# Values estimated by a neural network for possibly hypothetical materials

Calculations on tetragonal MnPt$_{6}$ (I4/mmm) with ML-DFT (r2SCAN) yield a wavelength of the dip in reflectivity of 488 nm. Calculations on BaGeIr2 (R-3m) with ML-DFT (r2SCAN) yield a wavelength of the dip in reflectivity of 463 nm.